Estimated by a model fitted to DFT

According to surrogate r2SCAN+rVV10, the P2<sub>1</sub>/c Co<sub>2</sub>Al<sub>9</sub> (001)/R-3m NaRhO<sub>2</sub> (10-14) interface (remark: this method failed a lab check: work of separation) has an ideal work of separation (W<sub>sep</sub>) of 3.25 J m⁻².

According to surrogate r2SCAN+rVV10, the R-3m Bi (0001)/Cmcm SrSn (010) interface has an ideal work of separation (W<sub>sep</sub>) of 0.62 J m⁻².

At the surrogate r2SCAN+rVV10 level, P6422 TaSi2(10-11) on Fm-3m Ag(100) shows an ideal work of separation (W<sub>sep</sub>) of 2.14 J m⁻².

At the surrogate r2SCAN+rVV10 level, the Fm-3m Rh (100)/Pm-3m LaMg (100) interface shows an ideal work of separation (W<sub>sep</sub>) of 4.14 J m⁻².

According to surrogate r2SCAN+rVV10, the Fm-3m Pt (111)/Cmcm HfSi<sub>2</sub> (010) interface has an ideal work of separation (W<sub>sep</sub>) of 4.93 J m⁻².

At the surrogate r2SCAN+rVV10 level, the P2<sub>1</sub>3 FeSi (110)/P4<sub>2</sub>/nmc HfO<sub>2</sub> (100) interface shows an ideal work of separation (W<sub>sep</sub>) of 1.57 J m⁻².

At the surrogate r2SCAN+rVV10 level, the R-3m LiPb (10-11)/C2/m CoGe (110) interface shows an ideal work of separation (W<sub>sep</sub>) of 1.78 J m⁻².

According to surrogate r2SCAN+rVV10, Cmmm Nb5B6(010) on Fm-3m CaTe(100) (remark: this method failed a lab check: work of separation) has an ideal work of separation (W<sub>sep</sub>) of 1.69 J m⁻².

According to surrogate r2SCAN+rVV10, the Fd-3m Ti<sub>2</sub>C (111)/P-3m1 MgBe<sub>2</sub>N<sub>2</sub> (0001) interface (remark: this method failed a lab check: work of separation) has an ideal work of separation (W<sub>sep</sub>) of 3.38 J m⁻².

According to surrogate r2SCAN+rVV10, C2/m NbTe2(20-1) on P-3m1 MgCl2(0001) (remark: this method failed a lab check: work of separation) has an ideal work of separation (W<sub>sep</sub>) of 0.22 J m⁻².

According to surrogate r2SCAN+rVV10, the Im-3m Mo (111)/R-3m NaHoS<sub>2</sub> (0001) interface (remark: this method failed a lab check: work of separation) has an ideal work of separation (W<sub>sep</sub>) of 1.37 J m⁻².

At the surrogate r2SCAN+rVV10 level, the P4/nmm LaCuOS (102)/Pbam Bi<sub>2</sub>Al<sub>4</sub>O<sub>9</sub> (010) interface shows an ideal work of separation (W<sub>sep</sub>) of 0.42 J m⁻².

At the surrogate r2SCAN+rVV10 level, the P4/nmm TaMoN (001)/Pmmn Cu<sub>3</sub>Sn (001) interface shows an ideal work of separation (W<sub>sep</sub>) of 1.28 J m⁻².

According to surrogate r2SCAN+rVV10, the P6<sub>3</sub>/mmc PdTe (10-10)/Cmcm DyCl<sub>3</sub> (010) interface (remark: this method failed a lab check: work of separation) has an ideal work of separation (W<sub>sep</sub>) of 0.16 J m⁻².

According to surrogate r2SCAN+rVV10, the Pm-3m LaZn (100)/I4/mmm VNi<sub>3</sub> (112) interface has an ideal work of separation (W<sub>sep</sub>) of 3.39 J m⁻².

According to surrogate r2SCAN+rVV10, the Pnma PtSi (011)/P4<sub>2</sub>/mnm CoF<sub>2</sub> (101) interface (remark: this method failed a lab check: work of separation) has an ideal work of separation (W<sub>sep</sub>) of 1.08 J m⁻².

According to surrogate r2SCAN+rVV10, the Im-3m Ta (110)/I4<sub>1</sub>/amd WB (001) interface has an ideal work of separation (W<sub>sep</sub>) of 5.58 J m⁻².

At the surrogate r2SCAN+rVV10 level, the Im-3m Fe (110)/Fm-3m KBr (100) interface (remark: this method failed a lab check: work of separation) shows an ideal work of separation (W<sub>sep</sub>) of 0.31 J m⁻².

According to surrogate r2SCAN+rVV10, Fm-3m VN(100) on P63/mmc NiSb(10-11) has an ideal work of separation (W<sub>sep</sub>) of 2.17 J m⁻².

At the surrogate r2SCAN+rVV10 level, the P6/mmm YSi<sub>2</sub> (11-20)/Fm-3m Cu (110) interface shows an ideal work of separation (W<sub>sep</sub>) of 2.5 J m⁻².

According to surrogate r2SCAN+rVV10, the P6<sub>3</sub>/mmc Co (0001)/F-43m AlP (111)A interface (remark: this method failed a lab check: work of separation) has an ideal work of separation (W<sub>sep</sub>) of 2.73 J m⁻².

According to surrogate r2SCAN+rVV10, the Fm-3m VH<sub>2</sub> (111)/Pnnm CuSe<sub>2</sub> (010) interface has an ideal work of separation (W<sub>sep</sub>) of 0.99 J m⁻².

According to surrogate r2SCAN+rVV10, Pm-3m Fe4N(100) on P63/mcm Ti5Si3(10-10) has an ideal work of separation (W<sub>sep</sub>) of 4.42 J m⁻².

According to surrogate r2SCAN+rVV10, the P4<sub>2</sub>/mnm TaO<sub>2</sub> (110)/Pbcn W<sub>2</sub>C (111) interface has an ideal work of separation (W<sub>sep</sub>) of 2.39 J m⁻².

At the surrogate r2SCAN+rVV10 level, the Pm-3m TmTl (110)/P-3m1 PtTe<sub>2</sub> (0001) interface shows an ideal work of separation (W<sub>sep</sub>) of 1.41 J m⁻².

According to surrogate r2SCAN+rVV10, the P2<sub>1</sub>/m Pt<sub>6</sub>Si<sub>5</sub> (001)/Fddd RuAl<sub>2</sub> (001) interface (remark: this method failed a lab check: work of separation) has an ideal work of separation (W<sub>sep</sub>) of 3.39 J m⁻².

According to surrogate r2SCAN+rVV10, P63/mmc Ti2GaC(0001) on Fm-3m LaTe(100) has an ideal work of separation (W<sub>sep</sub>) of 2.03 J m⁻².

At the surrogate r2SCAN+rVV10 level, the P6<sub>3</sub>/mmc Mg (0001)/Pm-3m YZn (111) interface shows an ideal work of separation (W<sub>sep</sub>) of 1.82 J m⁻².

At the surrogate r2SCAN+rVV10 level, the Fm-3m Ir (100)/P6<sub>3</sub>mc ZnO (11-20) interface (remark: this method failed a lab check: work of separation) shows an ideal work of separation (W<sub>sep</sub>) of 2.14 J m⁻².

At the surrogate r2SCAN+rVV10 level, the Pm-3n Mo<sub>3</sub>Ga (111)/P6<sub>3</sub>mc InN (0001)A interface (remark: this method failed a lab check: work of separation) shows an ideal work of separation (W<sub>sep</sub>) of 4.12 J m⁻².

At the surrogate r2SCAN+rVV10 level, the I4/mmm NbGa<sub>3</sub> (101)/Pbcn W<sub>2</sub>C (010) interface shows an ideal work of separation (W<sub>sep</sub>) of 4.17 J m⁻².

According to surrogate r2SCAN+rVV10, the P4<sub>2</sub>/mnm Ti<sub>2</sub>N (110)/P-3m1 Ta<sub>2</sub>C (10-10) interface has an ideal work of separation (W<sub>sep</sub>) of 5.16 J m⁻².